Surrogate-model predictions for materials that may not exist (not simulated directly).

ML-r2SCAN gives LaCeLuP4S10 (Cmcm) a magnetization M of 0.040 μB/atom.